ML estimates for possibly hypothetical materials

1. HfGe on an In<sub>2</sub>AsP(110) substrate: ML-r2SCAN with HSE06 band edges (remark: this method failed a lab check) electron Schottky barrier -0.14 eV
2. lithium on a zinc oxide (000-1) substrate: ML-r2SCAN with HSE06 band edges (remark: this method failed a lab check) electron Schottky barrier -0.33 eV
3. zirconium monogermanide on a SiGe(100) substrate: ML-r2SCAN with HSE06 band edges (remark: this method failed a lab check) electron Schottky barrier 0.57 eV
4. ErPt<sub>2</sub> on a 6H-SiC(0001) substrate: ML-r2SCAN with HSE06 band edges (remark: this method failed a lab check; 4f levels left out) electron Schottky barrier 1.42 eV